Surrogate-model predictions

Fm-3m La(111) on P6422 TaSi2(10-10); surrogate r2SCAN+rVV10; work of interfacial separation 3.09 J m⁻²
Pd(111) on top of Ti-terminated Ti3AlC2(0001); surrogate r2SCAN+rVV10 (remark: this method has passed no lab check, and failed one on pairs that react); work of separation (WoS) 5.59 J m⁻²
VRh3(100) on a Na2Te(111) substrate; surrogate r2SCAN+rVV10 (remark: this method failed a lab check: work of separation); work of interfacial separation 1.01 J m⁻²
PdAs2(110) on a cubic CdSe(110) substrate; surrogate r2SCAN+rVV10 (remark: this method failed a lab check: work of separation); work of interfacial separation 0.92 J m⁻²
Os(10-11) on a Ni(111) substrate; surrogate r2SCAN+rVV10; work of interfacial separation 5.47 J m⁻²
Ag(001) on top of MoSi2(110); surrogate r2SCAN+rVV10 (remark: this method has passed no lab check, and failed one on pairs that react); work of separation (WoS) 2.23 J m⁻²
TaB2(10-11) on a CuAlSe2(101) substrate; surrogate r2SCAN+rVV10 (remark: this method failed a lab check: work of separation); work of interfacial separation 1.04 J m⁻²
Cmcm YGe3(021) on Pmmn Ag3Sn(100); surrogate r2SCAN+rVV10; work of interfacial separation 1.47 J m⁻²
Au(111) on a Ta2GaC(0001) substrate; surrogate r2SCAN+rVV10; work of interfacial separation 4.16 J m⁻²
Sr(111) on top of 4H-structured SiC(11−20); surrogate r2SCAN+rVV10 (remark: this method failed its lab check); work of separation (WoS) 2.12 J m⁻²
LaCd(110) on a FeCo(110) substrate; surrogate r2SCAN+rVV10; work of interfacial separation 3.04 J m⁻²
V3B4(001) on an ErNiSb(110) substrate; surrogate r2SCAN+rVV10 (remark: this method failed a lab check: work of separation); work of interfacial separation 3.05 J m⁻²
Pm-3n W(111) on P42/nmc ZrO2(101); surrogate r2SCAN+rVV10 (remark: this method failed a lab check: work of separation); work of interfacial separation 2.81 J m⁻²
BaBiO3(010) on an AlSb(110) substrate; surrogate r2SCAN+rVV10; work of interfacial separation 1.92 J m⁻²
Hf5Si3(0001) on a hexagonal YSi2(10-11) substrate; surrogate r2SCAN+rVV10; work of interfacial separation 2.79 J m⁻²
MgB2(0001) on a TmMg(100) substrate; surrogate r2SCAN+rVV10; work of interfacial separation 4.57 J m⁻²
Al3Sc(111) on top of RuB2(210); surrogate r2SCAN+rVV10 (remark: this method has passed no lab check, and failed one on pairs that react); work of separation (WoS) 3.07 J m⁻²
Fm-3m Au(110) on P63/mmc VP(10-10); surrogate r2SCAN+rVV10; work of interfacial separation 2.08 J m⁻²
Re(10-10) on a FeAl6(111) substrate; surrogate r2SCAN+rVV10; work of interfacial separation 4.1 J m⁻²
MgSb2O6(101) on an AlWO4(20-1) substrate; surrogate r2SCAN+rVV10; work of interfacial separation 0.57 J m⁻²
NbSe2(0001) on a V5Si3(101) substrate; surrogate r2SCAN+rVV10; work of interfacial separation 2.2 J m⁻²
Nb5Te4(100) on a LiCl(100) substrate; surrogate r2SCAN+rVV10 (remark: this method failed a lab check: work of separation); work of interfacial separation 0.13 J m⁻²
BaMoO3(100) on a TmTl(110) substrate; surrogate r2SCAN+rVV10; work of interfacial separation 2.76 J m⁻²
I4/mmm NbGa3(001) on P21/m In6S7(001); surrogate r2SCAN+rVV10 (remark: this method failed a lab check: work of separation); work of interfacial separation 1.36 J m⁻²
In4Se3(010) on an AgCuS(010) substrate; surrogate r2SCAN+rVV10; work of interfacial separation 0.41 J m⁻²
Al(111) on top of TiC(110); surrogate r2SCAN+rVV10 (remark: this method has passed no lab check, and failed one on pairs that react); work of separation (WoS) 3.76 J m⁻²
LuS(100) on a Zr3Ge(100) substrate; surrogate r2SCAN+rVV10; work of interfacial separation 2.35 J m⁻²
CaAg(010) on a Ta2C(0001) substrate; surrogate r2SCAN+rVV10; work of interfacial separation 2.09 J m⁻²
Sr2GeSe4(010) on a RbTmO2(10-14) substrate; surrogate r2SCAN+rVV10; work of interfacial separation 0.64 J m⁻²
I4/mmm MoSi2(101) on P6/mmm TaB2(10-11); surrogate r2SCAN+rVV10; work of interfacial separation 3.74 J m⁻²
hexagonal YSi2(10-11) on a ZnSnO3(11-20) substrate; surrogate r2SCAN+rVV10 (remark: this method failed a lab check: work of separation); work of interfacial separation 1.87 J m⁻²
Pd4S(001) on a Rh2O3(100) substrate; surrogate r2SCAN+rVV10 (remark: this method failed a lab check: work of separation); work of interfacial separation 2.54 J m⁻²